Estimated by a model fitted to DFT

* Ni3Si(110)/TaS3(10-2) stack: ML-r²SCAN+rVV10 work of separation 2.21 J/m²
* Ir(110)/SrSnO3(001) stack: ML-r²SCAN+rVV10 (remark: this method failed a lab check: work of separation) work of separation 2.38 J/m²
* SrHg(100)/Ni2B(101) stack: ML-r²SCAN+rVV10 work of separation 2.65 J/m²
* NbAu2(10-10)/TaP(103) stack: ML-r²SCAN+rVV10 work of separation 3.95 J/m²
* Pb(110)/GaAs(110) stack: ML-r²SCAN+rVV10 (remark: this method failed a lab check: work of separation) work of separation 0.68 J/m²
* R32 Ni3S2(10-11) on Fm-3m LiBr(110): ML-r²SCAN+rVV10 (remark: this method failed a lab check: work of separation) work of separation 0.31 J/m²
* Bi(0001) on LaOCl(001) (matlockite structure): ML-r²SCAN+rVV10 (remark: this method failed a lab check: a work of adhesion's change between two substrates) work of separation 0.27 J/m²
* HfSiS(001)/Li(110) stack: ML-r²SCAN+rVV10 work of separation 1.19 J/m²